Estimated by a model fitted to DFT

When a hexagonal La(0001)/orthorhombic ScGe2(001) stack is calculated with ML-predicted r2SCAN+rVV10, the work of separation per unit area is 2.55 J/m2.
We ran ML-predicted r2SCAN+rVV10 on Imm2 Cu2SnTe3(121) on P-3m1 La2O3(01-11) (remark: this method failed a lab check: work of separation) and found that its work of separation per unit area is 0.75 J/m2.
When a tetragonal Ti4O5(100)/orthorhombic Pd3Te2(110) stack is calculated with ML-predicted r2SCAN+rVV10, the work of separation per unit area is 2.51 J/m2.
We ran ML-predicted r2SCAN+rVV10 on Pm-3n Nb3Sn(111) on Fm-3m NiSi2(111) and found that its work of separation per unit area is 3.43 J/m2.
When a hexagonal Pr(0001)/tetragonal Fe2B(211) stack is calculated with ML-predicted r2SCAN+rVV10, the work of separation per unit area is 3.06 J/m2.
We ran ML-predicted r2SCAN+rVV10 on a bcc Mo(110)/monoclinic Pb2O3(10-1) stack (remark: this method failed a lab check: work of separation) and found that its work of separation per unit area is 4.02 J/m2.
When P-3m1 Ti2O(01-11) on Pnma Co2Si(101) is calculated with ML-predicted r2SCAN+rVV10, the work of separation per unit area is 4.41 J/m2.
We ran ML-predicted r2SCAN+rVV10 on a tetragonal Ni2B(110)/olivine-type Ca2GeO4(101) stack (remark: this method failed a lab check: work of separation) and found that its work of separation per unit area is 1.22 J/m2.
We ran ML-predicted r2SCAN+rVV10 on an orthorhombic YSi(001)/tetragonal Ba3In2O6(001) stack (remark: this method failed a lab check: work of separation) and found that its work of separation per unit area is 1.42 J/m2.
We ran ML-predicted r2SCAN+rVV10 on a perovskite GdScO3(110)/rhombohedral AgScO2(0001) stack and found that its work of separation per unit area is 1.69 J/m2.
We ran ML-predicted r2SCAN+rVV10 on Ca(111) on CaO(001) (rock salt structure) (remark: this method failed a lab check: a work of adhesion's change between two substrates) and found that its interface separation energy is 0.58 J/m2.
We ran ML-predicted r2SCAN+rVV10 on a tetragonal MnPd(101)/trigonal BaMg2As2(0001) stack (remark: this method failed a lab check: work of separation) and found that its work of separation per unit area is 1.83 J/m2.
We ran ML-predicted r2SCAN+rVV10 on a D03 Fe3Si(110)/cubic KMgF3(110) stack (remark: this method failed a lab check: work of separation) and found that its work of separation per unit area is 0.8 J/m2.
We ran ML-predicted r2SCAN+rVV10 on Pm-3m ScPd3(111) on R-3m Bi4Se3(0001) and found that its work of separation per unit area is 1.38 J/m2.
When Sb(0001)/TaB(101) is calculated with ML-predicted r2SCAN+rVV10 (remark: this method has passed no lab check, and failed one on pairs that react), the interface separation energy is 1.55 J/m2.
When P63/mmc Ti2AlN(0001) on P63/mmc Er(0001) is calculated with ML-predicted r2SCAN+rVV10, the work of separation per unit area is 3.31 J/m2.
We ran ML-predicted r2SCAN+rVV10 on a monoclinic Ni3Sn4(001)/tetragonal YSi2(001) stack and found that its work of separation per unit area is 2.27 J/m2.
When a C40 NbGe2(0001)/trigonal MgAl2C2(0001) stack is calculated with ML-predicted r2SCAN+rVV10 (remark: this method failed a lab check: work of separation), the work of separation per unit area is 1.75 J/m2.
When I-42d SiO2(110) on P42/nmc ZrO2(001) is calculated with ML-predicted r2SCAN+rVV10, the work of separation per unit area is 2.8 J/m2.
We ran ML-predicted r2SCAN+rVV10 on a hexagonal NbB2(0001)/cubic InP(111)B stack (remark: this method failed a lab check: work of separation) and found that its work of separation per unit area is 3.64 J/m2.
We ran ML-predicted r2SCAN+rVV10 on C2/m TiO(201) on P63/mmc Ru(10-10) and found that its work of separation per unit area is 4.08 J/m2.
We ran ML-predicted r2SCAN+rVV10 on an α-Ti2Se(010)/AlB2-type YSi2(11-20) stack and found that its work of separation per unit area is 2.26 J/m2.
We ran ML-predicted r2SCAN+rVV10 on a cubic ZrMo2(100)/monoclinic Ni3Sn4(001) stack and found that its work of separation per unit area is 3.27 J/m2.
When a monoclinic MoO2(100)/monoclinic TaTe2(20-1) stack is calculated with ML-predicted r2SCAN+rVV10, the work of separation per unit area is 0.47 J/m2.
When a fcc Au(110)/orthorhombic YGe3(010) stack is calculated with ML-predicted r2SCAN+rVV10, the work of separation per unit area is 3.11 J/m2.
When a bcc K(110)/cubic LuS(100) stack is calculated with ML-predicted r2SCAN+rVV10, the work of separation per unit area is 0.35 J/m2.
When an orthorhombic MgTi2O5(110)/cubic BaTe(100) stack is calculated with ML-predicted r2SCAN+rVV10, the work of separation per unit area is 0.82 J/m2.
We ran ML-predicted r2SCAN+rVV10 on Fm-3m Ag(111) on I4/mcm Pt3Ge(112) and found that its work of separation per unit area is 2.5 J/m2.
When Immm V3B4(110) on Fm-3m Pt(100) is calculated with ML-predicted r2SCAN+rVV10, the work of separation per unit area is 4.84 J/m2.
When a tetragonal V3B2(201)/orthorhombic ScGe(010) stack is calculated with ML-predicted r2SCAN+rVV10, the work of separation per unit area is 2.94 J/m2.
We ran ML-predicted r2SCAN+rVV10 on a kagome CoSn(20-21)/orthorhombic ZnGeN2(100) stack (remark: this method failed a lab check: work of separation) and found that its work of separation per unit area is 1.88 J/m2.
We ran ML-predicted r2SCAN+rVV10 on a TiO2(112) [I41/amd]/cubic Cu3TaS4(100) stack and found that its work of separation per unit area is 0.54 J/m2.